{"formula": "AcSbSe₃", "sg": "Cc, no. 9", "xc": "ML-B3LYP", "static dielectric constant κ": 21}